Surrogate-model predictions

AlTi4N3 (0001) on LaNi2 (110) / ML-predicted r²SCAN+rVV10 / W_sep 3.85 J/m²
scandium trialuminide (100) on neodymium scandate (101) / ML-predicted r²SCAN+rVV10 (remark: this method failed a lab check: work of separation) / W_sep 1.83 J/m²
Mg(0001) on NbB(111) (CrB structure) / ML-predicted r²SCAN+rVV10 (remark: this method has passed no lab check, and failed one on pairs that react) / W_sep 2.52 J/m²
P4/nmm PaAs2(001) on P-3m1 La2O3(0001) / ML-predicted r²SCAN+rVV10 (remark: this method failed a lab check: work of separation) / W_sep 1.45 J/m²
iron diselenide (001) on Ba3In2O6 (001) / ML-predicted r²SCAN+rVV10 / W_sep 0.6 J/m²
Nb3B2 (110) on zirconium monogermanide (110) / ML-predicted r²SCAN+rVV10 / W_sep 3.31 J/m²
Pnnm Pd2B(010) on Im-3m Ta(110) / ML-predicted r²SCAN+rVV10 / W_sep 4.32 J/m²
cubic carbon (110) on ZnPtF6 (01-12) / ML-predicted r²SCAN+rVV10 / W_sep 0.99 J/m²
SrSn (010) on Ba2TiSi2O8 (100) / ML-predicted r²SCAN+rVV10 (remark: this method failed a lab check: work of separation) / W_sep 0.8 J/m²
tantalum nitride (10-11) [P-6m2] on ruthenium aluminide (111) / ML-predicted r²SCAN+rVV10 / W_sep 4.8 J/m²
Nb3Pt (110) on Ba2ZrS4 (001) / ML-predicted r²SCAN+rVV10 (remark: this method failed a lab check: work of separation) / W_sep 1.6 J/m²
copper gallium diselenide (110) on RuGa2 (010) / ML-predicted r²SCAN+rVV10 / W_sep 1.34 J/m²
ceria (111) on beryllium sulfide (111)B / ML-predicted r²SCAN+rVV10 / W_sep 1.29 J/m²
Fddd Sc2Te3(001) on Pn-3m Cu2O(110) / ML-predicted r²SCAN+rVV10 / W_sep 1.44 J/m²
barium germanate (001) on BaMg2As2 (10-11) / ML-predicted r²SCAN+rVV10 / W_sep 0.62 J/m²
P63/mmc Mg(10-11) on P6/mmm MgB2(0001) / ML-predicted r²SCAN+rVV10 / W_sep 3.56 J/m²
gadolinium scandate (100) on strontium molybdate (001) / ML-predicted r²SCAN+rVV10 / W_sep 1.24 J/m²
titanium ditelluride (0001) on silver molybdate (111) / ML-predicted r²SCAN+rVV10 (remark: this method failed a lab check: work of separation) / W_sep 0.43 J/m²
ruthenium diboride (001) on bismuth oxide (010) / ML-predicted r²SCAN+rVV10 (remark: this method failed a lab check: work of separation) / W_sep 1.15 J/m²
YNi2 (100) on nickel (110) / ML-predicted r²SCAN+rVV10 / W_sep 3.87 J/m²
PrCd (100) on tetragonal yttrium disilicide (001) / ML-predicted r²SCAN+rVV10 / W_sep 2.65 J/m²
strontium (111) on Si-ended W5Si3-structured pentamolybdenum trisilicide (110) / ML-predicted r²SCAN+rVV10 (remark: this method has passed no lab check, and failed one on pairs that react) / W_sep 1.81 J/m²
chromium aluminum carbide (0001) on strontium disulfide (100) / ML-predicted r²SCAN+rVV10 (remark: this method failed a lab check: work of separation) / W_sep 3.4 J/m²
Pnma IrSi(010) on Cmcm Y3Ge4(001) / ML-predicted r²SCAN+rVV10 / W_sep 2.6 J/m²
Fd-3m NdPt2(111) on P6/mmm LaZn5(0001) / ML-predicted r²SCAN+rVV10 / W_sep 3.31 J/m²
Im-3m Fe(100) on P6/mmm SrPd5(10-10) / ML-predicted r²SCAN+rVV10 / W_sep 3.28 J/m²
Fm-3m Co(100) on P63/mmc PtSb(10-10) / ML-predicted r²SCAN+rVV10 / W_sep 2.32 J/m²
lanthanum antimonide (100) on CaPtO3 (001) / ML-predicted r²SCAN+rVV10 (remark: this method failed a lab check: work of separation) / W_sep 1.87 J/m²
gold (100) on barium hydride (001) / ML-predicted r²SCAN+rVV10 (remark: this method failed a lab check: work of separation) / W_sep 1.26 J/m²
CoSn (20-21) on rhenium (10-11) / ML-predicted r²SCAN+rVV10 / W_sep 4.12 J/m²
scandium diboride (0001) on zinc telluride (111)A / ML-predicted r²SCAN+rVV10 (remark: this method failed a lab check: work of separation) / W_sep 1.83 J/m²
tetragonal yttrium disilicide (101) on diplatinum silicide (100) / ML-predicted r²SCAN+rVV10 / W_sep 2.91 J/m²